Machine-learning estimates, not calculations

We ran surrogate DFT-r2SCAN on diffusion of the Ba<sub>Si</sub>-V<sub>Si</sub> complex in fluorite-type CoSi<sub>2</sub> [Fm-3m] and found that its migration barrier is 2.45 eV. When a germanium atom occupying a magnesium lattice site next to a potassium interstitial defect (Ge<sub>Mg</sub>–K<sub>i</sub>) in B1 MgO is calculated with ML-estimated DFT-HSE06, the pairing energy for Ge<sub>Mg</sub><sup>2+</sup> + K<sub>i</sub><sup>+</sup> ⇌ (Ge<sub>Mg</sub>–K<sub>i</sub>)<sup>3+</sup> (positive means attraction) is -0.64 eV. When Te migration by the vacancy mechanism in Mo [Im-3m] (bcc, on Mo's site, paired with a vacancy of Mo) is calculated with ML-estimated DFT-r2SCAN, the migration barrier is 1.76 eV. When a phosphorus atom occupying a gallium lattice site next to a copper interstitial defect (P<sub>Ga</sub>–Cu<sub>i</sub>) in CuAu-I ordered InGaAs<sub>2</sub> (ordered mixed crystal) is calculated with ML-estimated DFT-HSE06, the pairing energy for Fermi level at the valence band maximum (positive means attraction) is -0.58 eV.